Machine-learning estimates, not calculations

We ran estimated r2SCAN+rVV10 on the L12 VRh3(110)/cubic BaNbO3(100) interface and found that its work of separation is 2.63 J/m^2.